Crystal & Symmetry & Case & Theory & Remark & Result \\
\hline
CoBO$_3$ & P6$_3$22 & (10$\bar{1}$1) slab, from the bulk band edges & ML-hybrid DFT (HSE06) & - & ionization potential 8.27 eV \\
a-Fe$_{47}$B$_{24}$Al$_{15}$Nb$_{14}$ & - & - & ML-DFT (r2SCAN) & a learned potential made the glass & density 6.59 g/cm³ \\
glassy 61.1B$_2$O$_3$-15.9Na$_2$O-23ZnO (mol%) & - & - & ML-r²SCAN+rVV10 & a learned potential made the glass & density 2.49 g/cm³ \\
infinite-layer CaCuO$_2$ & - & interchange of one Ca atom and one Cu atom, charge: 0 & ML-DFT (r2SCAN) & - & energy to exchange two nearby atoms 2.85 eV \\
BaCa$_7$Mg$_{16}$F$_{48}$ & R3 & - & ML-r²SCAN+U and HSE06 & - & static dielectric constant 7.3 \\
In$_{0.3125}$Ga$_{0.6875}$As$_{0.3125}$Sb$_{0.6875}$/InP$_{0.3125}$As$_{0.6875}$ on a (001) InP substrate & - & - & ML-HSE06+SOC & this method failed a lab check & hole barrier from the first layer into the second 0.72 eV \\
C$_{11}$H$_{12}$N$_2$O$_4$Se & P$\bar{1}$ & - & ML-r²SCAN+rVV10 & - & predicted band gap 2.48 eV \\
K$_2$NaZn$_6$Cu$_3$F$_{21}$ & Pca2$_1$ & - & ML-r²SCAN+U & without LO-TO splitting & highest zone-center phonon frequency 553 cm⁻¹ \\
Pt$_2$Si (100)/KI (100) & - & - & ML-r²SCAN+rVV10 & this method failed a lab check & work of separation 0.49 J/m² \\
CsLaBSb$_3$O$_{11}$ & P23 & - & ML-r²SCAN+U & - & shear modulus 64 GPa \\
Sb (0001)/TbHg (110), fit 3 & - & - & ML-r²SCAN+rVV10 & this method failed a lab check & work of separation 1.28 J/m² \\
CaZrNb2O8 & P2 & - & ML-DFT (r2SCAN) & - & formation energy -3.27 eV per atom \\
NaLi$_3$B$_4$Br$_{16}$ & P$\bar{1}$ & - & ML-hybrid DFT (HSE06) & - & predicted band gap 5.45 eV \\
CaAl2O4 & P21/m & - & ML-DFT (r2SCAN) & - & mean electron effective mass 1.22 electron masses \\
KCuPtS$_3$ & P$\bar{3}$1m & - & ML-r²SCAN+rVV10 & without LO-TO splitting & highest zone-center phonon frequency 352 cm⁻¹ \\
GaIr2Se6 & Cmmm & (010) surface & ML-DFT (r2SCAN) & - & surface energy 0.20 J/m² \\